Cs3Sb3OSe4S (P21/m), temperature: 300; ML-r2SCAN; mean κ_lat at 300 K with no phonon–isotope scattering (r2SCAN phonon BTE): 0.39 W/(m·K)
trigonal Zn15SnS16 (P3m1), at 300 kelvin; ML-r2SCAN; monoisotopic lattice thermal conductivity: 8.1 W/(m·K)
Ca3Pr3Sc2BO12 (P21), at 300 K; ML-r2SCAN; monoisotopic lattice thermal conductivity: 1.95 W/(m·K)
monoclinic K5EuTaP4 (Cc), at 300 kelvin; ML-r2SCAN; monoisotopic lattice thermal conductivity: 0.78 W/(m·K)
rhombohedral Cs2Pt(PaO3)6 (R-3), at 300 kelvin; ML-r2SCAN; monoisotopic lattice thermal conductivity: 3.03 W/(m·K)
triclinic ScLuO3 (P-1), at 300 kelvin; ML-r2SCAN; monoisotopic lattice thermal conductivity: 5.7 W/(m·K)
rhombohedral ZnGaSbTe (R3m), at 300 kelvin; ML-r²SCAN+rVV10; monoisotopic lattice thermal conductivity: 16.6 W/(m·K)
trigonal KTaTeO6 (P-31c); ML-r2SCAN; mean κ_lat at 300 K with no phonon–isotope scattering (r2SCAN phonon BTE): 3.6 W/(m·K)